Properties predicted by machine learning for known or invented materials (not first-principles results).

When Er incorporated on the Ag sublattice in AgZn2GaSe4 (space group I-42m, No. 121) (in the growth limit that most favours this defect) is calculated with ML-r2SCAN with HSE06 band edges (remark: further charges may be stable), the formation energy with Fermi level in mid gap is 1.89 eV.

We ran ML-r2SCAN with HSE06 band edges on a Vac_Si center in orthorhombic Mg3O4SeSi (space group Pccm, No. 49) (under the most favorable growth conditions for the defect) (remark: further charges may be stable) and found that its formation energy with Fermi level in mid gap is 5.12 eV.

We ran ML-r2SCAN with HSE06 band edges on a F_O center in Al2Ca3O12Si3 garnet (under the most favorable growth conditions for the defect) (remark: further charges may be stable) and found that its formation energy with Fermi level in mid gap is 0.53 eV.

When a Sc_Zn center in rhombohedral ordered Mg0.5Zn0.5Se0.5S0.5 (space group R3m, No. 160) (under the most favorable growth conditions for the defect) is calculated with ML-r2SCAN with HSE06 band edges (remark: further charges may be stable), the formation energy with Fermi level in mid gap is 0.64 eV.

When a Gd_Ag center in tetragonal AgIn3P2Se2 (space group P-4m2, No. 115) (under the most favorable growth conditions for the defect) is calculated with ML-r2SCAN+rVV10 with HSE06 band edges (remark: further charges may be stable), the formation energy with Fermi level in mid gap is 1.01 eV.

We ran an ML model of the study of a defect (r2SCAN+rVV10, against HSE06's band edges) on a Sr_i center in monoclinic Ba2Cu2S3 (space group C2/m, No. 12) (remark: further charges may be stable) and found that its defect's formation energy in mid-gap, under the growth that favours it is 3.14 eV.

When a H_i center in monoclinic ordered In1.75Ga0.25O3 (space group C2/c, No. 15) (under the most favorable growth conditions for the defect) is calculated with ML-r2SCAN with HSE06 band edges (remark: further charges may be stable), the formation energy with Fermi level in mid gap is -0.48 eV.

We ran ML-r2SCAN with HSE06 band edges on Rh on Ca's site in Sr2CaO3 (space group P-3m1) (in the growth that favours it most) (remark: further charges may be stable) and found that its formation energy with Fermi level in mid gap is 1.29 eV.